Surrogate-model predictions

According to estimated r²SCAN+rVV10, Cmc21 Bi2GeO5(100) on Fd-3m MgIn2S4(100) has a work of separation W_sep of 1.06 J m⁻².

At the estimated r²SCAN+rVV10 level, Pnnm PtGe2(010) on Cmcm ZrSi2(021) shows a work of separation W_sep of 1.97 J m⁻².

According to estimated r²SCAN+rVV10, an I4/mmm SrGa4(101)/I4_1/amd MoB(001) junction has a work of separation W_sep of 2.7 J m⁻².

According to estimated r²SCAN+rVV10, Pbcn V2C(110) on P41212 SiO2(001) (remark: this method failed a lab check: work of separation) has a work of separation W_sep of 3.09 J m⁻².

At the estimated r²SCAN+rVV10 level, a P6_3/mmc TaS2(0001)/P6_3/mmc InGaO3(0001) junction (remark: this method failed a lab check: work of separation) shows a work of separation W_sep of 0.27 J m⁻².

According to estimated r²SCAN+rVV10, P6/mmm LaCu2(0001) on P63/mmc Zr3Al3C5(0001) has a work of separation W_sep of 2.73 J m⁻².

According to estimated r²SCAN+rVV10, the Sn-terminated CaSnO3(010)–NiAl(110) interface (remark: this method failed a lab check: a work of adhesion's change between two substrates) has a work of separation W_sep of 2.23 J m⁻².

According to estimated r²SCAN+rVV10, Cmcm SrSn(010) on Fm-3m Rb2Se(110) (remark: this method failed a lab check: work of separation) has a work of separation W_sep of 0.44 J m⁻².